ML-r²SCAN+rVV10 predicts that Y-B-Si-O-N glass (cation ratio Y:B:Si = 75:19:6, N/(N+O) = 0.35) (remark: a learned potential made the glass) has a formation energy relative to the pure elements of -2.87 eV/atom.

ML-r²SCAN+rVV10 gives Sn-Ga-In-O glass (cation ratio Sn:Ga:In = 75:13:12) (remark: a learned potential made the glass) a formation energy relative to the pure elements of -1.77 eV/atom.